At the ML-r2SCAN+rVV10 level, silicon zirconium oxynitride glass (Si0.94Zr0.06O1.53N0.313) (remark: a learned potential made the glass) shows a density of 2.54 g/cm³.

At the ML-r2SCAN+rVV10 level, amorphous W oxide (remark: a learned potential made the glass) shows a density of 5.36 g/cm³.

At the ML-r2SCAN+rVV10 level, amorphous B71Mg21Si4P4 oxide (remark: a learned potential made the glass) shows a density of 2.19 g/cm³.

According to ML-r2SCAN+rVV10, amorphous Mg68Sn25Zr7 oxide (remark: a learned potential made the glass) has a density of 4.47 g/cm³.